Machine-learning estimates, not calculations

| Compound | Method | Remark | W_sep [J m-2] |
|---|---|---|---|
| B2 YAg(111)/cubic AlP(111)A | ML-estimated r2SCAN+rVV10 | this method failed a lab check: work of separation | 2.2 |